According to ML-r2SCAN+rVV10 with HSE06 band edges, the brookite-structured TiO2(001)/Cu(111) interface has a Schottky barrier Φn of 0.5 eV.
According to ML-r2SCAN with HSE06 band edges, boron on the sulfur site (B_S) in BaB4S7 (Pmn21) (remark: further charges may be stable) has a (0/-1) defect level above the top of the valence band of 1.4 eV.
At the ML-r2SCAN+rVV10 with HSE06 band edges level, rhombohedral Ni3Se2(10-11)/tetragonal PrOI(001) (remark: this method failed a lab check; 4f levels left out) shows a Schottky barrier Φn of 1.9 eV.
At the ML-HSE06 level, Mn(NO3)2·2H2O (P21/c) shows an electronic dielectric constant of 2.5.